Machine-learning estimates, not calculations

## rutile SnO2 (P42/mnm), C_O-Na_i complex
ML-estimated HSE06 results
remark: shallow levels aren't counted
ε(+7/+5) referenced to the valence band edge: 0.88 eV

## cubic BN, Fe on the B sublattice as a nearest neighbour of substitutional C on the N site
ML-estimated HSE06 results
remark: shallow levels aren't counted
+1/0 thermodynamic level (from VBM): 1.04 eV

## monoclinic ZrO2, substitutional F on the O site paired with one Zr atom in an interstitial position at nearest-neighbour distance
ML-predicted HSE06 results
remark: shallow levels aren't counted
thermodynamic charge transition level (+3/+2) from the valence band: 4.01 eV

## wurtzite AlN, complex of Li at a site normally held by Al and a vacancy left by a missing Al atom at nearest-neighbour separation
ML-estimated HSE06 results
remark: shallow levels aren't counted
transition level above valence band (-3/-4): 3.18 eV

## 2H-MoS2, one As atom in place of a host Mo atom as a nearest neighbour of the Ti_Mo substitutional defect
ML-estimated HSE06 results
remark: shallow levels aren't counted
0/-1 ionization level above the VBM: 0.14 eV

## rutile GeO2 (P42/mnm), nearest-neighbor pair of a sodium atom at an interstitial site and silver substituting for germanium
ML-predicted HSE06 results
remark: shallow levels aren't counted
ε(0/-1) above the valence band maximum: 1.14 eV

## wurtzite ZnO, Sn_Zn-Y_Zn complex
estimated HSE06 results
remark: shallow levels aren't counted
ε(+3/+2) − E_V: 1.95 eV

## bixbyite In2O3, Mo substituting for In with the S_O substitutional defect as its nearest neighbour
ML-predicted HSE06 results
remark: shallow levels aren't counted
+7/+5 thermodynamic level (from VBM): 0.02 eV

## hexagonal La2O3, nearest-neighbor pair of an Y_La substitution and carbon replacing a lanthanum atom
ML-HSE06 results
remark: shallow levels aren't counted
thermodynamic charge transition level (-3/-5) from the valence band: 4.37 eV

## germanium, extra, interstitial Mn atom next to an O atom at an interstitial site
surrogate HSE06 results
remark: shallow levels aren't counted
energy of the +2/+1 transition above the valence band top: 0.12 eV

## α-quartz SiO2 (P3221), first-neighbour pair formed by the Cd_Si substitutional defect and S on the O sublattice
ML-estimated HSE06 results
remark: shallow levels aren't counted
ε(+1/0) − E_V: 2.38 eV

## wurtzite GaN, Be_Ga-Cl_i complex
estimated HSE06 results
remark: shallow levels aren't counted
E(+1/0) − E_VBM: 0.13 eV